## C8H6AgN3O2 (space group P21/c, no. 14)
ML-HSE06 results
predicted band gap: 3.30 eV

## film of Pm$\bar{3}$n W(111) on F$\bar{4}$3m AlSb(110)
ML-r2SCAN+rVV10 results
remark: this method failed a lab check
ideal work of separation: 3.12 J/m²

## Pt(001)/Co2Si-structured Ni$_2$Si(101) interface
ML-r2SCAN+rVV10 results
remark: this method failed a lab check
ideal work of separation: 4.37 J/m²

## TbCrGeO$_5$ (space group No. 55), (111)-oriented surface
ML-r2SCAN+rVV10 results
remark: 4f levels left out
ionisation energy: 5.09 eV

## Fe$_{79}$La$_{16}$P$_5$ amorphous alloy
ML-r2SCAN results
remark: a learned potential made the glass
density ρ: 6.99 g/cc

## Sn$_3$V gate on amorphous ZrO$_2$
ML-r2SCAN results
remark: a learned potential made the glass; this method failed a lab check
effective work function: 4.19 eV

## BaIn$_4$O$_7$ (space group No. 7), (011)-oriented surface
ML-r2SCAN results
specific surface energy: 0.96 J/m²

## F$\bar{4}$3m ZnS(110)/R3m InGaZnO$_4$(11$\bar{2}$0) heterointerface
ML-r2SCAN+rVV10 with HSE06 band edges results
band offset VBM(ZnS) − VBM(InGaZnO$_4$): 1.23 eV

## Cs3CdBi2Au3 (space group P1)
ML-r2SCAN results
hole effective mass m$_h$*: 1.17 m_e

## Ta3Ge (space group C2/c), (110) surface
ML-PBEsol results
specific surface energy: 2.31 J/m²

## Sr$_3$Se$_2$S$_4$ (space group No. 12)
ML-r2SCAN and r2SCAN+rVV10 results
high-frequency relative permittivity: 5.30

## a-Se$_{0.7}$Ge$_{0.2}$S$_{0.1}$
ML-r2SCAN+rVV10 results
remark: a learned potential made the glass
Young's modulus: 12.4 GPa

## Be$_2$Ge$_2$C$_3$ (space group No. 137)
ML-r2SCAN results
electronic part of the relative permittivity at the r²SCAN level: 7.85

## K3Dy2YSe6 (space group C2/m), Dy and Y on each other's sites, charge: 0
ML-r2SCAN+rVV10 results
ΔE for site exchange of a nearby atom pair: -0.01 eV

## CsTi$_2$Cl$_7$ (space group No. 13)
ML-HSE06 results
predicted band gap: 2.75 eV

## In$_{0.6875}$Ga$_{0.3125}$As$_{0.5625}$P$_{0.4375}$/GaP heterojunction, strained to InP (001)
ML-HSE06 with spin–orbit coupling results
remark: this method failed a lab check
band offset VBM(In$_{0.6875}$Ga$_{0.3125}$As$_{0.5625}$P$_{0.4375}$) − VBM(GaP): -0.11 eV

## B20H24FClO3 (space group P1)
ML-r2SCAN+rVV10 results
hole effective mass m$_h$*: 18.4 m_e

## single-layer PdSe$_2$/Ru(11$\bar{2}$0) interface
ML-r2SCAN+rVV10 with HSE06 band edges results
remark: this method failed a lab check
Schottky barrier Φ$_n$: 1.23 eV

## Mg in contact with GaN(0001)
ML-r2SCAN results
interfacial energy: -0.52 J/m²

## ordered Al$_2$CSe$_{0.25}$S$_{0.75}$ (space group No. 12)
ML-HSE06 results
high-frequency relative permittivity: 5.94

## K$_2$Ga$_2$Se$_3$O (space group No. 5), Sc$_{i}$ center
an ML model of the study of a defect (r2SCAN, against HSE06's band edges) results
remark: further charges may be stable
formation energy of the defect with the Fermi level at mid-gap, under growth conditions that favour it: 3.60 eV

## Sc$_5$Si$_3$ in contact with GaN(10$\bar{1}$0)
ML-r2SCAN with HSE06 band edges results
remark: this method failed a lab check
Schottky barrier Φ$_n$: 0.75 eV

## Al2Si2O7 (space group C2/c), interstitial F
an ML model of the study of a defect (r2SCAN, against HSE06's band edges) results
remark: further charges may be stable
formation energy of the defect with the Fermi level at mid-gap, under growth conditions that favour it: 1.39 eV

## NbV$_2$O$_4$ (space group No. 227), (311)-oriented surface
ML-r2SCAN+U results
ionisation energy: 3.67 eV